Estimated by a model fitted to DFT

- 4H-SiC, complex of B occupying one Si site and a single In atom replacing Si at nearest-neighbour separation: ML-HSE06 complex binding energy, B_Si(-1) + In_Si(0) → B_Si–In_Si(-1) 0.48 eV
- quartz-type GeO2, Zn_Ge substitution paired with interstitial N: ML-HSE06 (remark: shallow levels aren't counted) thermodynamic charge transition level (+3/+2) from the valence band 0.08 eV